# ML estimates for real and hypothetical materials (not first-principles results)

a-Si-Ga-O (cation ratio Si:Ga = 90:10) by ML-r2SCAN with HSE06's shift (remark: a learned potential made the glass; this method failed a lab check) -> predicted Tauc optical gap 6.31 eV
a-Si-Hf-P-O (cation ratio Si:Hf:P = 88:9:3) by ML-r2SCAN with HSE06's shift (remark: a learned potential made the glass; this method failed a lab check) -> predicted Tauc optical gap 6.78 eV
amorphous aluminum silicon oxide (Al0.57Si0.43O1.715) by ML-r2SCAN with HSE06's shift (remark: a learned potential made the glass; this method failed a lab check) -> predicted Tauc optical gap 6.16 eV
a-Te-Ga-Se (21 at.% Ga and 7 at.% Se, balance Te) by ML-r2SCAN with HSE06's shift (remark: a learned potential made the glass; this method failed a lab check) -> predicted Tauc optical gap 0.67 eV
amorphous Sb34P10Se33S23 by ML-r2SCAN with HSE06's shift (remark: a learned potential made the glass; this method failed a lab check) -> predicted Tauc optical gap 1.50 eV
amorphous Hf58Al42 oxynitride with 40% N by ML-r2SCAN with HSE06's shift (remark: a learned potential made the glass; this method failed a lab check) -> predicted Tauc optical gap 3.74 eV
amorphous Si55Hf27La18 oxide by ML-r2SCAN with HSE06's shift (remark: a learned potential made the glass; this method failed a lab check) -> predicted Tauc optical gap 6.24 eV
amorphous Nb57La33Hf10 oxide by ML-r2SCAN with HSE06's shift (remark: a learned potential made the glass; this method failed a lab check) -> predicted Tauc optical gap 4.48 eV
amorphous Rh36Ge28Nb10Te26 by ML-r2SCAN with HSE06's shift (remark: a learned potential made the glass; this method failed a lab check) -> predicted Tauc optical gap 1.90 eV
amorphous Zr77Bi14Ta6Nb3 oxide by ML-r2SCAN with HSE06's shift (remark: a learned potential made the glass; this method failed a lab check) -> predicted Tauc optical gap 4.34 eV
a-Si-Te-As (30 at.% Te and 27 at.% As, balance Si) by ML-r2SCAN with HSE06's shift (remark: a learned potential made the glass; this method failed a lab check) -> predicted Tauc optical gap 1.02 eV
amorphous hafnium phosphorus silicon oxide (Hf0.47P0.4Si0.13O2.2) by ML-r2SCAN with HSE06's shift (remark: a learned potential made the glass; this method failed a lab check) -> predicted Tauc optical gap 6.22 eV